ML estimates for possibly hypothetical materials (not simulated directly):

Compound, Symmetry, Case, Method, Remark, Result
monolayer WSi2N4 on ZrC(100), -, -, ML-r2SCAN+rVV10, -, work of adhesion W_adh for rigid separation 0.38 J m-2
GaFe4AgPd12, P3m1, (01-11) surface, ML-r2SCAN, -, Ead of H using r²SCAN -0.54 eV
Ba₃Mg₁₈Si₄Sn₈As₆P₈, "P1, No. 1", temperature: 300, ML-r2SCAN, -, "Tr(κL)/3 of the isotopically pure material at 300 K (BTE, r2SCAN functional) 1.69 W/m·K"
ZnMg₂TeO₆, "R3, No. 146", -, ML-r2SCAN, without LO-TO splitting, highest optical phonon frequency at Γ 708 cm⁻¹
β-AlIn0.25Ga0.75O3/β-In0.25Ga1.75O3 on β-Al0.25Ga1.75O3(010), -, -, an ML model of a dielectric-dependent hybrid with spin–orbit coupling, this method failed a lab check, Ec(β-In₀.₂₅Ga₁.₇₅O₃) - Ec(β-AlIn₀.₂₅Ga₀.₇₅O₃) -0.87 eV
Y in Rh at 450 K, -, -, ML-r2SCAN, -, Gibbs energy of GB segregation -1.23 eV
Cu₃Ag₃P₂S₈, "P1, No. 1", substitutional Fe on the Cu site (Fe_Cu), ML-r2SCAN with HSE06 band edges, further charges may be stable, (+/0) CTL above the VBM 1.23 eV
RuCr₂Se₄, "P1̄, No. 2", -, ML-r2SCAN and r2SCAN+rVV10, -, static dielectric constant κ 17.3